Calculated results with some random noise added

Calculations on a missing Hf atom (VHf) in ferroelectric orthorhombic HfO₂ with approximate HSE06 hybrid DFT (remark: the host may rearrange around v_Hf(-1); v_Hf can rearrange into a lower defect) yield a (2-/1-) level relative to the valence band maximum of 1.91 eV.
Calculations on C on Al's site next to Cl on O's site in α-Al2O3 in R-3c with approximate HSE06 hybrid DFT (remark: C_Al–Cl_O(-3) has rearranged away from the named sites; C_Al–Cl_O(-4) can rearrange into a lower defect; C_Al–Cl_O(-4) has rearranged away from the named sites; C_Al–Cl_O(-4) may not be converged; C_Al–Cl_O can rearrange into a lower defect) yield a (4-/3-) level relative to the valence band maximum of 6.85 eV.